ML-r2SCAN+rVV10 predicts that amorphous Si52Al34W14 oxynitride with 33% N (remark: a learned potential made the glass) has a Young's modulus of elasticity of 135 GPa.

ML-r2SCAN+rVV10 gives non-crystalline 52.2In<sub>2</sub>O<sub>3</sub>-24.8Ga<sub>2</sub>O<sub>3</sub>-15.9ZnO-7.1SnO<sub>2</sub> (mol%) (remark: a learned potential made the glass) a Young's modulus of elasticity of 110 GPa.

ML-r2SCAN+rVV10 predicts that non-crystalline 51.9ZrO<sub>2</sub>-17.8Ta<sub>2</sub>O<sub>5</sub>-16.3Sc<sub>2</sub>O<sub>3</sub>-14.1Y<sub>2</sub>O<sub>3</sub> (mol%) (remark: a learned potential made the glass) has a Young's modulus of elasticity of 125 GPa.

ML-r2SCAN+rVV10 predicts that non-crystalline 40.8La<sub>2</sub>O<sub>3</sub>-33.8ZrO<sub>2</sub>-25.4HfO<sub>2</sub> (mol%) (remark: a learned potential made the glass) has a Young's modulus of elasticity of 99 GPa.

ML-r2SCAN+rVV10 gives amorphous Mo59Si32Al9 oxide (remark: a learned potential made the glass) a Young's modulus of elasticity of 45.0 GPa.

ML-r2SCAN+rVV10 predicts that non-crystalline Si<sub>5</sub>C<sub>67</sub>H<sub>28</sub> (mass density 1.590 g cm⁻³) (remark: a learned potential made the glass) has a Young's modulus of elasticity of 79 GPa.

ML-r2SCAN+rVV10 gives non-crystalline Zr<sub>62</sub>N<sub>38</sub> (mass density 2.540 g cm⁻³) (remark: a learned potential made the glass) a Young's modulus of elasticity of 177 GPa.

ML-r2SCAN+rVV10 gives non-crystalline Si<sub>0.92</sub>B<sub>0.08</sub>O<sub>1.789</sub>N<sub>0.114</sub> (remark: a learned potential made the glass) a Young's modulus of elasticity of 71 GPa.

ML-r2SCAN+rVV10 predicts that non-crystalline Si<sub>0.82</sub>Al<sub>0.18</sub>O<sub>0.201</sub>N<sub>1.139</sub> (remark: a learned potential made the glass) has a Young's modulus of elasticity of 233 GPa.

ML-r2SCAN+rVV10 predicts that non-crystalline 36.1ZnO-34.8SnO<sub>2</sub>-16.8In<sub>2</sub>O<sub>3</sub>-12.3Ga<sub>2</sub>O<sub>3</sub> (mol%) (remark: a learned potential made the glass) has a Young's modulus of elasticity of 112 GPa.

ML-r2SCAN+rVV10 gives non-crystalline Ag<sub>13</sub>P<sub>12</sub>Te<sub>69</sub>Se<sub>6</sub> (remark: a learned potential made the glass) a Young's modulus of elasticity of 25.3 GPa.

ML-r2SCAN+rVV10 gives non-crystalline 88.9SnO<sub>2</sub>-7.8Ta<sub>2</sub>O<sub>5</sub>-3.3Bi<sub>2</sub>O<sub>3</sub> (mol%) (remark: a learned potential made the glass) a Young's modulus of elasticity of 117 GPa.

ML-r2SCAN+rVV10 gives non-crystalline Sb<sub>60</sub>Te<sub>33</sub>P<sub>7</sub> (remark: a learned potential made the glass) a Young's modulus of elasticity of 26.0 GPa.

ML-r2SCAN+rVV10 gives non-crystalline Si<sub>0.37</sub>Ge<sub>0.35</sub>Sr<sub>0.18</sub>Bi<sub>0.1</sub>O<sub>0.56</sub>N<sub>0.806</sub> (remark: a learned potential made the glass) a Young's modulus of elasticity of 102 GPa.

ML-r2SCAN+rVV10 predicts that non-crystalline 74HfO<sub>2</sub>-20SiO<sub>2</sub>-6ZrO<sub>2</sub> (mol%) (remark: a learned potential made the glass) has a Young's modulus of elasticity of 130 GPa.

ML-r2SCAN+rVV10 predicts that non-crystalline Sb<sub>15</sub>Ge<sub>25</sub>In<sub>17</sub>Te<sub>43</sub> (remark: a learned potential made the glass) has a Young's modulus of elasticity of 30.8 GPa.